Rough figures, taken from calculations and perturbed at random.

Turning to Sc in place of Al or Ga at the interface of AlN on GaN(0001) (2.85×10¹⁴ per cm²), the approximate hybrid DFT (HSE06) ΔE$_{seg}$ (AlN bulk → interface) amounts to about 0.03 eV.
We consider the tin impurity occupying silicon site 1 in plane 3, surrounded by 4 Si, at an amorphous Ni$_{0.50}$Si$_{0.50}$ contact on silicon (sample 3), for which the approximate HSE06 (VASP, unrelaxed) bulk-to-site segregation energy is 0.1 eV.
The approximate r2SCAN+rVV10 with HSE06 band edges conduction band offset E$_c$(WSe$_2$) − E$_c$(HfS$_2$) for hexagonal WSe$_2$ (0001)/trigonal HfS$_2$ (0001) is about 1.49 eV.
Our approximate DFT (r2SCAN) estimate of the E$_{seg}$ (from bulk Ge) for Sb in place of Ge at the interface of GaAs on Ge(001) (1.55×10¹⁴ per cm²) is -0.04 eV.
Approximate HSE06+SOC | In0.3125Al0.6875N/GaN on GaN(0001) | conduction band offset E$_c$(GaN) − E$_c$(In$_{0.3125}$Al$_{0.6875}$N) | about 0.2 eV
Note on substitutional Be on Ge or Si sites at the Si$_{0.5}$Ge$_{0.5}$/Si(110) interface (1.19×10¹⁴ per cm²) (remark: the alloy is an ordered stand-in): relative energy when substituting for Si in the bulk-like region of Si (main interface site = 0) with approximate DFT (r2SCAN) is about 0.62 eV.
